In place of calculations or measurements, all entries below give a machine-learned model's estimate of what the named method would yield. Some random noise has been added.

Note that the estimated DFT (r2SCAN) relaxed work of adhesion for Rh (001) deposited over H at 5.8 atoms per nm² on MgGa$_{2}$O$_{4}$ (001) (remark: not checked against measurements) is 0.7 J/m².
The entry for a film of In (101) on ZnO (11$\bar{2}$0) with 1.3e15 Ti atoms per square centimetre at the interface (remark: not checked against measurements) records the estimated DFT (r2SCAN) relaxed adhesion energy (work per area to split the interface, minimized over which surface keeps the impurity) as 0.94 J/m².
Result for Rh (111) on LiTaO$_{3}$ (10$\bar{1}$0) with H at a dose of 2.1e14 cm^-2 between them (remark: not checked against measurements), estimated DFT (r2SCAN) level, separation energy per unit area (after relaxation, impurity kept on the side that minimizes the energy): 0.7 J/m².
We consider the interface between TiAl (101) and polar orthorhombic hafnia-structured ZrO$_{2}$ (210) containing 12.9 atoms of N per square nanometre (remark: this method failed a lab check: a work of adhesion's change between two substrates), for which the estimated r2SCAN+rVV10 interfacial work of separation (both surfaces relaxed, impurity retained by the one that binds it more strongly) is 1.9 J/m².
